Properties predicted by machine learning for real and hypothetical materials.

Formula & Symmetry & System & Functional & Isotropic surface stress f (tensile positive) [N/m] \\
\hline
La8TaIn9Pb2O28 & P1 & (010) surface & ML-r2SCAN & 1.06 \\